Machine-learning estimates, not calculations

* ZnTe (F-43m), Mn in interstitial configuration in the +2 charge state, zinc-blende: estimated r2SCAN activation energy for migration 0.59 eV
* C (Fd-3m), interstitial Ag diffusion, diamond-cubic, charge +2: ML-estimated r2SCAN migration barrier 2.64 eV
* GaP, K_Ga with a neighbouring V_Ga in the -5 charge state, zinc-blende: ML-predicted r2SCAN migration barrier 2.34 eV
* AlAs (F-43m), O on the As site paired with a As vacancy [-2], zinc-blende: ML-estimated r2SCAN migration barrier 2.66 eV